Surrogate-model predictions

P63/mmc Ti2AlC(0001) on Pnma PdSi(101) | estimated r²SCAN+rVV10 | work of separation (WoS): 4 J/m2
I41/amd Sn (100) covered by P21/c MoO2 (10-1) | estimated r²SCAN+rVV10 | work of separation (WoS): 0.7 J/m2
Pm-3n W (110) covered by Pm-3n Mo3Si (100) | estimated r²SCAN+rVV10 | work of separation (WoS): 5.7 J/m2
Cmce KO (010) covered by Pm-3m BaSnO3 (100) | estimated r²SCAN+rVV10 | work of separation (WoS): 1.8 J/m2
I4/mmm Gd2BiO2 (001) covered by P4/mmm TiAlN2 (001) [rock salt (100)] | estimated r²SCAN+rVV10 | work of separation (WoS): 2 J/m2
P6/mmm HfB2 (0001) covered by R-3m MoB2 (01-12) | estimated r²SCAN+rVV10 | work of separation (WoS): 4.6 J/m2
I4/mmm Mn2Au (103) covered by I4/mcm Hf2Si (001) | estimated r²SCAN+rVV10 | work of separation (WoS): 3.3 J/m2
CuPd (110) in contact with CoSi2 (110) | estimated r²SCAN+rVV10 (remark: this method has passed no lab check, and failed one on pairs that react) | interfacial cleavage energy: 3.7 J/m2
P-62m CaAgAs (0001) covered by P4/mmm FePt (101) | estimated r²SCAN+rVV10 (remark: this method failed a lab check: work of separation) | work of separation (WoS): 1.3 J/m2
Fm-3m NaBr (100) covered by Fm-3m KF (100) | estimated r²SCAN+rVV10 | work of separation (WoS): 0.2 J/m2
P21 Te2O5 (001) covered by I4/mcm W5Si3 (101) | estimated r²SCAN+rVV10 (remark: this method failed a lab check: work of separation) | work of separation (WoS): 2.2 J/m2
I-42d CuInS2 (101) covered by Im-3m Li (110) | estimated r²SCAN+rVV10 (remark: this method failed a lab check: work of separation) | work of separation (WoS): 1.9 J/m2
Pa-3 MgSe2(100) on Pn-3m Ag2O(100) | estimated r²SCAN+rVV10 | work of separation (WoS): 1.6 J/m2
I4/mmm Dy2O2Te (102) covered by I4/mmm Pt2Si (101) | estimated r²SCAN+rVV10 (remark: this method failed a lab check: work of separation) | work of separation (WoS): 1.2 J/m2
P-3m1 Ag2F(01-11) on Cmcm BaPd(010) | estimated r²SCAN+rVV10 | work of separation (WoS): 1.8 J/m2
I4/m Nb5Se4(100) on P4/mmm MnGa(001) | estimated r²SCAN+rVV10 | work of separation (WoS): 1.6 J/m2
I-42d SiO2 (100) covered by C2/m SrBi2O4 (100) | estimated r²SCAN+rVV10 | work of separation (WoS): 0.8 J/m2
Fm-3m Al (100) covered by P-3m1 TiTe2 (0001) | estimated r²SCAN+rVV10 | work of separation (WoS): 0.6 J/m2
P-6m2 WC (10-10) covered by I4/mmm TiH2 (101) | estimated r²SCAN+rVV10 | work of separation (WoS): 3.6 J/m2
P63/mmc MoTe2 (0001) covered by P63/mmc Ti2AlC (0001) | estimated r²SCAN+rVV10 (remark: this method failed a lab check: work of separation) | work of separation (WoS): 2.1 J/m2
Fm-3m LiI(111) on Fdd2 Ag2O3(110) | estimated r²SCAN+rVV10 | work of separation (WoS): 1.4 J/m2
Pm-3n Nb3Ge (111) covered by P63/mmc Pm (0001) | estimated r²SCAN+rVV10 | work of separation (WoS): 3.1 J/m2
Im-3m Fe (111) covered by P21/m MoTe2 (001) | estimated r²SCAN+rVV10 | work of separation (WoS): 1.5 J/m2
Fm-3m Ca (100) covered by P63/mmc NiSb (10-10) | estimated r²SCAN+rVV10 | work of separation (WoS): 2.1 J/m2